LiCd2InS4 in I-42m by ML-r²SCAN and r²SCAN+rVV10 -> ε_∞ 5.03
Mg2SeO6H2 in No. 15 by ML-r2SCAN meta-GGA -> ε_∞ 2.59
Ba3WO6 in C2/m by ML-HSE06, on the structure from r²SCAN -> optical dielectric constant ε_∞ calculated with HSE06 3.99
Ag3K3P2 in No. 166 by ML-r2SCAN meta-GGA -> ε_∞ (r2SCAN) 7.10
Ca8Ti7H4O20 in P1 by ML-r²SCAN+U and HSE06 -> ε_∞ 4.38
zinc indium selenide (ZnIn2Se4) in No. 19 by ML-r2SCAN meta-GGA -> ε_∞ (r2SCAN) 6.92
Ra3Zn5Al2O11 in F-43m by ML-r2SCAN meta-GGA -> ε_∞ 3.64
C8H30N4O24Sc2 in No. 2 by ML-HSE06 hybrid DFT -> ε_∞ 2.36
GeGa2S4 in No. 66 by ML-r2SCAN meta-GGA -> ε_∞ (r2SCAN) 7.85
TaTl3Ag2Sb4O12 in P-1 by ML-HSE06 hybrid DFT -> ε_∞ 4.79
Pd2S3 in No. 15 by ML-r²SCAN+U and HSE06 -> ε_∞ 10.5
Cu6La12O25 in No. 5 by ML-HSE06, on the structure from r²SCAN+U -> ε_∞ 6.38
CuAl2PS2 in I-4m2 by ML-r2SCAN meta-GGA -> ε_∞ (r2SCAN) 6.54
Al2HgSe3 in No. 12 by ML-r2SCAN meta-GGA -> ε_∞ (r2SCAN) 5.68
HgSb2S4 in No. 166 by ML-r2SCAN meta-GGA -> ε_∞ 12.9
Pb2CuCa2P3 in No. 194 by ML-HSE06 hybrid DFT -> ε_∞ 12.4
PtPdS2 in No. 47 by ML-HSE06 hybrid DFT -> ε_∞ 10.9
NaY3O6Li2 in R-3m by ML-r2SCAN meta-GGA -> ε_∞ 3.43
Ni2TiMgSb2 in No. 122 by ML-r²SCANh -> ε_∞ 18.8
BiAlB2O6 in No. 163 by ML-r2SCAN meta-GGA -> ε_∞ 3.90
Ni3Hg2MoO8 in Pnn2 by ML-r²SCAN+U and HSE06 -> ε_∞ 5.35
Sc2H3P3O9 in No. 62 by ML-r2SCAN meta-GGA -> ε_∞ (r2SCAN) 2.73
Pr2As2O7Br2 in No. 12 by ML-HSE06 hybrid DFT -> ε_∞ 3.48
Mn4HfSr2Cs6O12 in No. 225 by ML-r2SCAN meta-GGA -> ε_∞ 3.90